Machine-learning estimates for possibly hypothetical materials

With ML-r2SCAN, we obtain for Zr2MoAl in P4/mmm a phonon-limited resistivity at 300 K of 29.4 μΩ cm.
Calculations on orthorhombic Ti2Ge3Si in Pmma, No. 51 with ML-PBEsol yield a phonon-limited resistivity at 300 K of 22.1 μΩ cm.